Neither calculated nor measured, every value below is a machine-learned model's estimate of what the named method would find. Some random noise has been added.

Question: For an interstitial F atom at the plane of contact between Ni3Ge and Si (111) (remark: an idealized interface), what is the solute segregation energy (energy with the dopant at its preferred interface site less that with it in the semiconductor) in ML-DFT (r2SCAN)? Answer: about -1.21 eV.
For the Cu (111)/Si-terminated W5Si3-type W5Si3 (110) interface after the addition of an amount of H equivalent to 2/3 ML (remark: not checked against measurements), we find the ML-DFT (r2SCAN) relaxed film-substrate work of separation to be 0.50 J/m^2.
The relaxed separation work obtained with ML-DFT (r2SCAN) for a layer of Mo (110) on a substrate of Fe2P-type Pd2Si (10-11) with F at 3.5 atoms per nm² sandwiched between them (remark: not checked against measurements) is 2.02 J/m^2.
The ML-r²SCAN+rVV10 functional places the relaxed separation work (lower of the values for leaving the impurity on the film or on the substrate) for the La (111)/W-terminated tungsten carbide-type WC (0001) boundary decorated with F at an areal density of 6.8 nm^-2 (remark: this method has passed no lab check, and failed one on pairs that react) at 2.23 J/m^2.
ML-DFT (r2SCAN) puts the solute segregation energy (energy with the dopant at its preferred interface site less that with it in the semiconductor) for the O interstitial located at the SiGe (110)/V3Si boundary (remark: an idealized interface) at -1.7 eV.
Checked the ML-DFT (r2SCAN) segregation energy (negative when the best interface site is more stable than a site inside the semiconductor) for the NiAs2/Si (100) interface with the Ti_i defect (remark: an idealized interface) and got about -2.12 eV.
This section concerns LaZn4 on Si (100) with Cr at an interstitial site at the interface (remark: an idealized interface), whose segregation energy (best interface site versus semiconductor bulk, negative values favour pile-up) in ML-DFT (r2SCAN) is -1.8 eV.
ML-hybrid DFT (HSE06) puts the total neutral-cluster binding energy for the vacancy-centred SeAl2V cluster in diamond cubic elemental silicon at 5.1 eV.
The value we adopt for the ML-DFT (r2SCAN) bulk-to-interface transfer energy (dopant energy at the best interface site minus that in the semiconductor) of a single Ti interstitial at the interface of NbCr2 (relaxed from COD 1524739) on Si (100) (remark: an idealized interface) is about -2.3 eV.
Note that the ML-DFT (r2SCAN) bulk-to-interface segregation energy for Hf5Si3 on SiGe (110) with the B_Si substitutional defect at the interface (remark: an idealized interface) is -1.2 eV.
Turning to Nb3Au2 on Ge (100) with the Sc interstitial at the interface (remark: an idealized interface), the ML-DFT (r2SCAN) interfacial dopant segregation energy amounts to -2.4 eV.
